Machine-learning estimates, not calculations

ML-r²SCAN+rVV10 run on film of Zr5Si3 (0001) (P6_3/mcm) on Sc5Si3 (0001) (P6_3/mcm) finished: ideal work of separation (W_sep) = 3.7 J/m²
ML-r²SCAN+rVV10 run on film of TiAlN2 (001) (P4/mmm) [rock salt (100)] on LiRhO2 (10-14) (R-3m) (remark: this method failed a lab check: work of separation) finished: ideal work of separation (W_sep) = 4.4 J/m²